Surrogate-model predictions for real and hypothetical materials:

At the ML-DFT-r2SCAN level, trigonal Pd8Pt14WAu5 in P-3m1 shows a reflectivity for light of wavelength 650 nm of 72.7 %.

According to ML-DFT-r2SCAN, orthorhombic Ca3Ag2 in Immm has a reflectivity for light of wavelength 650 nm of 76.9 %.

According to ML-DFT-r2SCAN, orthorhombic Sc6RhV5 in Cmmm has a reflectivity for light of wavelength 650 nm of 48.9 %.

According to ML-DFT-r2SCAN, monoclinic Zr6Fe2O in C2/m has a reflectivity for light of wavelength 650 nm of 56.3 %.

At the ML-DFT-r2SCAN level, Se2Au in I4/mcm shows a reflectivity for light of wavelength 650 nm of 40.9 %.

According to ML-DFT-r2SCAN, tetragonal WRhPt2 in I4/mmm has a reflectivity for light of wavelength 650 nm of 60.0 %.

According to ML-DFT-r2SCAN, tetragonal HfFe2Ge2 in P4/mbm has a reflectivity for light of wavelength 650 nm of 53.3 %.

At the ML-DFT-r2SCAN level, orthorhombic ZrTi2SnN in Cmcm shows a reflectivity for light of wavelength 650 nm of 50.5 %.

At the ML-DFT-r2SCAN level, orthorhombic Ir5Ga6 in Immm shows a reflectivity for light of wavelength 650 nm of 52.4 %.

According to ML-DFT-r2SCAN, orthorhombic CaLa6B14Ru in Cmcm has a reflectivity for light of wavelength 650 nm of 45.6 %.

According to ML-DFT-r2SCAN, tetragonal BaIr2Sb2 in I4/mmm has a reflectivity for light of wavelength 650 nm of 45.9 %.

According to ML-DFT-r2SCAN, tetragonal Ti9AgIr2Rh6 in P4/mmm has a reflectivity for light of wavelength 650 nm of 49.3 %.

At the ML-DFT-r2SCAN level, orthorhombic Y2PtCoGa4 in Amm2 shows a reflectivity for light of wavelength 650 nm of 53.4 %.

At the ML-DFT-r2SCAN level, tetragonal Ni2NbCo5B2 in P4/mbm shows a reflectivity for light of wavelength 650 nm of 57.8 %.

At the ML-DFT-r2SCAN level, Ta6Nb5Al in Immm shows a reflectivity for light of wavelength 650 nm of 65.6 %.

At the ML-DFT-r2SCAN level, hexagonal SrCeMg4SiRh6 in P-6m2 shows a reflectivity for light of wavelength 650 nm of 56.7 %.

According to ML-r2SCAN+rVV10, Ba4Sr2Ni2HgPb3 in P-1 has a reflectivity for light of wavelength 650 nm of 48.5 %.

According to ML-DFT-r2SCAN, Y5IrSb4 in Fm-3m has a reflectivity for light of wavelength 650 nm of 37.9 %.

According to ML-DFT-r2SCAN, Ba9Sr3Mn28B2H6 in F-43m has a reflectivity for light of wavelength 650 nm of 46.8 %.

According to ML-DFT-r2SCAN, monoclinic La3BCCl3 in P21/m has a reflectivity for light of wavelength 650 nm of 28.9 %.

At the ML-DFT-r2SCAN level, Mn2PdCu2 in Amm2 shows a reflectivity for light of wavelength 650 nm of 55.4 %.

According to ML-DFT-r2SCAN, orthorhombic Y3Ru2Cu9 in Immm has a reflectivity for light of wavelength 650 nm of 61.7 %.

At the ML-DFT-r2SCAN level, hexagonal GaAl3B5 in P-6m2 shows a reflectivity for light of wavelength 650 nm of 69.1 %.

At the ML-DFT-r2SCAN level, orthorhombic YHfCu2Sb2 in Pmmn shows a reflectivity for light of wavelength 650 nm of 47.0 %.